Machine-learning estimates, not calculations

crystal	method	remark	W_sep [J/m2]
cubic MgPd (110)/tetragonal SnO₂ (110)	estimated r²SCAN+rVV10	this method failed a lab check: work of separation	1.95
Cmcm HfGe2(010) on I41/amd CaCrO4(101)	estimated r²SCAN+rVV10	this method failed a lab check: work of separation	2.05
Fm-3m Au(110) on Fd-3m LuRh2(110)	estimated r²SCAN+rVV10	-	3.61
Fm-3m ZrB12(111) on Fm-3m Ir(111)	estimated r²SCAN+rVV10	-	5.7